Machine-learning estimates, not calculations

Fm-3m CrN(100) on I4/mcm SrS2(112) was studied in ML-predicted r²SCAN+rVV10, where its work of separation equals 1.22 J/m².

Pm-3m ThTe(110) on Fm-3m Co2MnSi(110) was studied in ML-predicted r²SCAN+rVV10, where its work of separation equals 2.84 J/m².

Pd(110) on Ba2ZrO4(001) was studied in ML-predicted r²SCAN+rVV10 (remark: this method failed a lab check: work of separation), where its work of separation equals 1.21 J/m².

Within ML-predicted r²SCAN+rVV10, the Tl(0001)/ThO2(111) interface (remark: this method failed a lab check: a work of adhesion's change between two substrates) is found to have a work of separation of 0.44 J/m².

Ni3Sn4(001) on Ge4As2Te7(0001) was studied in ML-predicted r²SCAN+rVV10 (remark: this method failed a lab check: work of separation), where its work of separation equals 0.83 J/m².

C2221 Y3TaO7(100) on I-42d CuGaS2(110) was studied in ML-predicted r²SCAN+rVV10, where its work of separation equals 0.95 J/m².

ZnTe(111)B on cubic CdSe(111)A was studied in ML-predicted r²SCAN+rVV10, where its work of separation equals 1.47 J/m².

Within ML-predicted r²SCAN+rVV10, the Pb(001)/KMgF3(110) interface (remark: this method failed a lab check: a work of adhesion's change between two substrates) is found to have a work of separation of 0.31 J/m².